Surrogate-model predictions for real and hypothetical materials (not calculations)

| Crystal | Space group | Case | Theory | Result |
|---|---|---|---|---|
| Ba3S6Sb2 | R-3c | T = 300 K | ML-DFT (r2SCAN) | monoisotopic lattice thermal conductivity 0.58 W/mK |
| Lu4O9Ra3 | R-3 | T = 300 K | ML-r2SCAN+rVV10 | monoisotopic lattice thermal conductivity 1.99 W/mK |
| double perovskite Ca2MgO6W | - | T = 300 K | ML-DFT (r2SCAN) | monoisotopic lattice thermal conductivity 5.2 W/mK |
| Ba3O9TiZr2 | P-3m1 | T = 300 K | ML-DFT (r2SCAN) | monoisotopic lattice thermal conductivity 4.7 W/mK |
| Br3CaTl | R3c | temperature: 300 | ML-DFT (r2SCAN) | direction-averaged phonon thermal conductivity of the isotopically pure crystal at 300 K from the Boltzmann transport equation with r2SCAN 0.41 W/mK |
| Mg15PbSe8Te8 | I4122 | temperature: 300 | ML-r2SCAN+rVV10 | direction-averaged phonon thermal conductivity of the isotopically pure crystal at 300 K from the Boltzmann transport equation with r2SCAN 2.84 W/mK |
| Ba8AgP5 | P2221 | - | ML-r2SCAN+rVV10 | direction-averaged phonon thermal conductivity of the isotopically pure crystal at 300 K from the Boltzmann transport equation with r2SCAN 0.95 W/mK |
| Na4CdP2 | Pmn21 | temperature: 300 | ML-DFT (r2SCAN) | direction-averaged phonon thermal conductivity of the isotopically pure crystal at 300 K from the Boltzmann transport equation with r2SCAN 1.00 W/mK |
| AuS2Sc | P63/mmc | temperature: 300 | ML-r2SCAN+rVV10 | direction-averaged phonon thermal conductivity of the isotopically pure crystal at 300 K from the Boltzmann transport equation with r2SCAN 8.9 W/mK |
| Al2Ga3O14Sc3Sn | P321 | T = 300 K | ML-DFT (r2SCAN) | monoisotopic lattice thermal conductivity 3.8 W/mK |
| Er2S3 | Pnma | T = 300 K | ML-DFT (r2SCAN) | monoisotopic lattice thermal conductivity 3.07 W/mK |
| Sc3InSe6 | R3 | - | ML-DFT (r2SCAN) | direction-averaged phonon thermal conductivity of the isotopically pure crystal at 300 K from the Boltzmann transport equation with r2SCAN 2.00 W/mK |
| C7GeSi6 | P21/c | temperature: 300 | ML-DFT (r2SCAN) | direction-averaged phonon thermal conductivity of the isotopically pure crystal at 300 K from the Boltzmann transport equation with r2SCAN 160 W/mK |
| YIn3S6 | R3 | - | ML-r2SCAN+rVV10 | direction-averaged phonon thermal conductivity of the isotopically pure crystal at 300 K from the Boltzmann transport equation with r2SCAN 2.51 W/mK |
| CsCaH3 | R-3m | temperature: 300 | ML-DFT (r2SCAN) | direction-averaged phonon thermal conductivity of the isotopically pure crystal at 300 K from the Boltzmann transport equation with r2SCAN 3.5 W/mK |
| LaTa3O9 | C2/m | at 300 K | ML-DFT (r2SCAN) | monoisotopic lattice thermal conductivity 4.5 W/mK |
| Hf7O56P16Rh | P1 | T = 300 K | ML-DFT (r2SCAN) | monoisotopic lattice thermal conductivity 1.28 W/mK |
| Bi2MgS4 | Fd-3m | T = 300 K | ML-DFT (r2SCAN) | monoisotopic lattice thermal conductivity 2.99 W/mK |
| Ca2Zr3S8 | C2/m | at 300 K | ML-DFT (r2SCAN) | monoisotopic lattice thermal conductivity 3.4 W/mK |
| FeGaO6Se | P-1 | T = 300 K | ML-r2SCAN+U | monoisotopic lattice thermal conductivity 10.2 W/mK |
| HgRb2Se4Si | P-1 | temperature: 300 | ML-DFT (r2SCAN) | direction-averaged phonon thermal conductivity of the isotopically pure crystal at 300 K from the Boltzmann transport equation with r2SCAN 0.33 W/mK |
| Cs6TaInP10 | C2/m | temperature: 300 | ML-r2SCAN+rVV10 | direction-averaged phonon thermal conductivity of the isotopically pure crystal at 300 K from the Boltzmann transport equation with r2SCAN 0.38 W/mK |
| Mg3U3S8O4 | P1 | - | ML-DFT (r2SCAN) | direction-averaged phonon thermal conductivity of the isotopically pure crystal at 300 K from the Boltzmann transport equation with r2SCAN 2.37 W/mK |
| HgCdTe2 | P222 | at 300 K | ML-DFT (r2SCAN) | monoisotopic lattice thermal conductivity 0.62 W/mK |
| Bi2O5Sr2 | Pnma | - | ML-DFT (r2SCAN) | direction-averaged phonon thermal conductivity of the isotopically pure crystal at 300 K from the Boltzmann transport equation with r2SCAN 2.95 W/mK |
| C4Si | Pn-3m | T = 300 K | ML-DFT (r2SCAN) | monoisotopic lattice thermal conductivity 3.11 W/mK |
| Be2O4Si | I-42m | temperature: 300 | ML-DFT (r2SCAN) | direction-averaged phonon thermal conductivity of the isotopically pure crystal at 300 K from the Boltzmann transport equation with r2SCAN 95 W/mK |
| NdO6TaTi | P-1 | T = 300 K | ML-DFT (r2SCAN) | monoisotopic lattice thermal conductivity 3.8 W/mK |
| Ba6Ge7Hf14O48 | R-3 | - | ML-DFT (r2SCAN) | direction-averaged phonon thermal conductivity of the isotopically pure crystal at 300 K from the Boltzmann transport equation with r2SCAN 4.0 W/mK |
| GaNd3S6 | Pnnm | - | ML-r2SCAN+rVV10 | direction-averaged phonon thermal conductivity of the isotopically pure crystal at 300 K from the Boltzmann transport equation with r2SCAN 1.98 W/mK |
| Ca2Al2O5 | Pna21 | temperature: 300 | ML-DFT (r2SCAN) | direction-averaged phonon thermal conductivity of the isotopically pure crystal at 300 K from the Boltzmann transport equation with r2SCAN 3.4 W/mK |
| double perovskite La2LiMoO6 | - | T = 300 K | ML-DFT (r2SCAN) | monoisotopic lattice thermal conductivity 2.42 W/mK |